Surrogate-model predictions

Task: estimate the ML-estimated HSE result for a nearest-neighbor O(i)–Zn(Si) pair in 4H-SiC (space group P6_3mc).
Answer: complex binding energy (isolated defects minus complex) for Zn(Si)^{-1} + O(i)^{0} ⇌ (Zn(Si)-O(i))^{-1} 1.14 eV

Q: What does ML-predicted HSE give for a nearest-neighbor Hf(Al)–Ca(Al) pair in sapphire (Al2O3)?
A: The complex binding energy (isolated defects minus complex) for neutral defects is 6.5 eV.

Q: What does ML-predicted HSE give for a nearest-neighbor Na(Al)–Fe(Al) pair in AlN?
A: The complex binding energy (isolated defects minus complex) for Fermi level in the middle of the gap is 0.26 eV.

Task: estimate the estimated HSE result for a nearest-neighbor Li(i)–N(Si) pair in β-Si3N4.
Answer: complex binding energy (isolated defects minus complex) for N(Si)^{-3} + Li(i)^{0} ⇌ (N(Si)-Li(i))^{-3} 4.3 eV

Q: What does surrogate HSE give for a nearest-neighbor Ti(Mo)–Si(Mo) pair in 2H-MoS2?
A: The complex binding energy (isolated defects minus complex) for Fermi level at the valence band maximum is 0.22 eV.

Q: What does ML-estimated HSE give for a nearest-neighbor O(Se)–O(Se) pair in 2H-WSe2 (space group P6_3/mmc)?
A: The complex binding energy (isolated defects minus complex) for neutral defects is 0.16 eV.

Q: What does ML-HSE give for a nearest-neighbor Li(i)–Al(i) pair in rhombohedral perovskite LaAlO3?
A: The complex binding energy (isolated defects minus complex) for Al(i)^{+3} + Li(i)^{+1} ⇌ (Al(i)-Li(i))^{+4} is -0.26 eV.

Task: estimate the ML-estimated HSE result for a nearest-neighbor Ge(Ga)–Cu(Ga) pair in beta-Ga2O3 (space group C2/m).
Answer: complex binding energy (isolated defects minus complex) for Cu(Ga)^{0} + Ge(Ga)^{+1} ⇌ (Cu(Ga)-Ge(Ga))^{+1} 0.17 eV

Q: What does ML-predicted HSE give for a complex of interstitial vanadium and a Ge interstitial in Ge?
A: The complex binding energy (isolated defects minus complex) for neutral defects is 1.45 eV.

Task: estimate the ML-estimated HSE result for Mg on Zn's site next to interstitial Cr in InGaZnO4 (space group P2/m) (an ordered alloy).
Answer: complex binding energy (isolated defects minus complex) for Mg(Zn)^{0} + Cr(i)^{+3} ⇌ (Mg(Zn)-Cr(i))^{+3} -0.01 eV

Task: estimate the ML-HSE result for a nearest-neighbor O(i)–Mg(In) pair in InP.
Answer: complex binding energy (isolated defects minus complex) for neutral defects 0.32 eV

Task: estimate the ML-HSE result for Cd on Mg's site next to a vacancy of Mg in MgO (space group Fm-3m).
Answer: complex binding energy (isolated defects minus complex) for Cd(Mg)^{+1} + V(Mg)^{0} ⇌ (Cd(Mg)-V(Mg))^{+1} 0.85 eV

Task: estimate the ML-HSE result for a nearest-neighbor V(O)–Be(Zn) pair in ZnO.
Answer: complex binding energy (isolated defects minus complex) for Be(Zn)^{0} + V(O)^{+2} ⇌ (Be(Zn)-V(O))^{+2} 0.64 eV

Q: What does ML-HSE give for a nearest-neighbor Zn(Al)–Be(Al) pair in AlAs?
A: The complex binding energy (isolated defects minus complex) for neutral defects is -0.37 eV.

Task: estimate the ML-estimated HSE result for a nearest-neighbor Cu(i)–W(Hf) pair in monoclinic HfO2.
Answer: complex binding energy (isolated defects minus complex) for W(Hf)^{+2} + Cu(i)^{+2} ⇌ (W(Hf)-Cu(i))^{+4} -0.71 eV

Q: What does ML-estimated HSE give for a nearest-neighbor Y(Hf)–As(O) pair in HfZrO4 (space group Pc) (compositionally ordered alloy)?
A: The complex binding energy (isolated defects minus complex) for As(O)^{+3} + Y(Hf)^{-1} ⇌ (As(O)-Y(Hf))^{+2} is 0.72 eV.